{"formula": "Y3Mg2Zr2", "sg": "Cmmm", "xc": "ML-r²SCAN", "bulk modulus [GPa]": 48}
{"formula": "Cu₄P₃CSe₃N", "sg": "P-1", "xc": "ML-r2SCAN, quasi-harmonic to first order", "mean linear thermal expansion coefficient at 300 K from r2SCAN [×10⁻⁶ K⁻¹]": 13}